junction between AlPSb (Sb content 50%) and InAlP (In content 75%), strained to InP (001); ML-HSE06 + SOC (remark: this method failed a lab check); electron barrier from the first layer into the second: -0.02 eV
a-ZrO2–AlCu interface; ML-r²SCAN (remark: a learned potential made the glass; this method failed a lab check); effective work function: 3.74 eV
two-layer MnSe2; ML-r²SCAN+rVV10 (remark: this method failed a lab check); work of separation: 0.316 J/m²
Mg-Co-Pd compound MgCo4Pd8 [No. 139]; ML-r²SCAN; plasma frequency: 4.80 eV